Rough figures, taken from calculations and perturbed at random.

Applied to a Mg–Al defect pair (Mg_Sc–Al_Sc) in cubic Sc2O3 (Ia-3, no. 206) (remark: the host may rearrange around Al_Sc–Mg_Sc(+1); the host may rearrange around Al_Sc–Mg_Sc(+2)), approximate r2SCAN gives the (+2/+1) thermodynamic transition level above the valence band edge as about -0.2 eV.
Density functional theory with approximate HSE06 puts the (+1/0) thermodynamic transition level above the valence band edge for a vacancy–Y defect pair (V_O–Y_Al) in sapphire (Al2O3) at 4.25 eV.
For a system consisting of a Zr–Si defect pair (Zr_Hf–Si_Hf) in m-HfO2, the approximate HSE06 (+1/0) thermodynamic transition level above the valence band edge is 0.68 eV.
Going by approximate r2SCAN, the (0/−1) thermodynamic transition level above the valence band edge for a Ni–Zn defect pair (Ni_i–Zn_Si) in Si should be about 0.6 eV.
Approximate HSE06 predicts the (+1/0) thermodynamic transition level above the valence band edge for a Sc–Li defect pair (Sc_Al–Li_Al) in AlN to be 0.12 eV.
Question: For a N–Mg defect pair (N_O–Mg_Sc) in cubic Sc2O3, what is the (0/−1) thermodynamic transition level above the valence band edge in approximate HSE06? Answer: about 2.5 eV.
If approximate HSE06 is used for a vacancy–Sn defect pair (V_In–Sn_In) in InP (remark: Sn_In–v_In(0) can rearrange into a lower defect; Sn_In–v_In can rearrange into a lower defect), the resulting (0/−1) thermodynamic transition level above the valence band edge is 0.22 eV.
Note on a Zr–Ti defect pair (Zr_Hf–Ti_Hf) in baddeleyite-type HfO2: (0/−1) thermodynamic transition level above the valence band edge with approximate HSE06 is about 3.6 eV.
For reference, the approximate PBE0 (+3/+1) thermodynamic transition level above the valence band edge for a Mo–C defect pair (Mo_In–C_O) in bixbyite In2O3 (Ia-3, no. 206) (remark: a level of C_O–Mo_In may be missing) is about 2.62 eV.
If you need the (0/−1) thermodynamic transition level above the valence band edge for Mg on C's site next to O on C's site in C (Fd-3m), approximate r2SCAN gives 1.57 eV.
